Surrogate-model predictions

| formula | functional | remark | work of separation [J/m²] |
|---|---|---|---|
| rhombohedral Fe₂O₃(101̄1) with a tetragonal AgTaF₆(001) overlayer | ML-predicted r2SCAN+rVV10 | - | 1 |
| F-43m AlAs(110) on P21/c La2Si2O7(011) | ML-predicted r2SCAN+rVV10 | - | 0.99 |
| rhombohedral CaUO₄(011̄2) with an orthorhombic Bi₂O₂S(110) overlayer | ML-predicted r2SCAN+rVV10 | - | 0.44 |
| cubic Ti₂C(110) with a cubic Ni₃Si(110) overlayer | ML-predicted r2SCAN+rVV10 | - | 5.23 |
| hexagonal TaB₂(0001) with a hexagonal MoP(101̄0) overlayer | ML-predicted r2SCAN+rVV10 | - | 4.35 |
| tetragonal ZrSiS(001) with an orthorhombic SrNbO₃(010) overlayer | ML-predicted r2SCAN+rVV10 | - | 1.35 |
| monoclinic BiO₂(100) with a hexagonal Tc(101̄0) overlayer | ML-predicted r2SCAN+rVV10 | this method failed a lab check: work of separation | 2.59 |
| hexagonal PdTe(0001) with a tetragonal Hf₃Ge₂(110) overlayer | ML-predicted r2SCAN+rVV10 | - | 3.64 |